Estimates, from a fitted model

# ML-estimated linear expansion coefficient [10⁻⁶/K]; ML-estimated Debye temperature [K]
Cr0.85W0.15 | 6.2, 542
Er2Si2S7 | 8.2, 286
Sc6SnS5 | 12.6, 418
TiO(BrO3)2 | 28.5, 300
Nd2HfO5 | 8.5, 388
Ru3WO8 | 6.1, 508
ScMn4InO7 | 8.5, 457
Mg0.18Cu1.82SiO4 | 7.9, 520
Al6N | 13.0, 513
Mo(OH)2 | 15.3, 454
RbSrBr3 | 34.6, 147
FeCoF6 | 20.2, 365
NbSn2CSe3S | 13.3, 196
VP2Si (Fm-3m) | 9.3, 505
Ba0.2Ca0.8LiF2.8O0.1 | 24.9, 490
La2GeSe4 | 14.1, 232
LaFe0.9Mg0.1O3 | 10.4, 469
Be2CO4 | 10.7, 731
Sr(AgSb)2 | 19.5, 177
Tm2Ir5O13 | 6.3, 369
InTi0.6As0.4 | 13.4, 279
CoAg2O2 | 13.3, 239
Li0.08Na0.92 | 60.7, 167
NaMg4Sb3O12 | 9.9, 578
Ti2Ge | 10.7, 484
Ni0.92Pd0.08 (Fm-3m) | 12.9, 436
Ag2Cl (P-3m1) | 29.6, 169
KGe2BiO6 | 11.9, 320
CsEu3In5P3S17 | 13.5, 219
Ca4ErBi3O10 | 11.1, 312
KTa0.78Nb0.22O3 | 7.4, 479
BaPH3O5 | 20.5, 335